Surrogate-model predictions for materials that may not exist

| Formula | Symmetry | Functional | Mean atomic volume [A^3/atom] |
|---|---|---|---|
| Fr3GaH6 | Fm-3m | ML-r2SCAN meta-GGA | 20.7 |
| Y2NiInSn5 | Amm2 | ML-r2SCAN meta-GGA | 24.3 |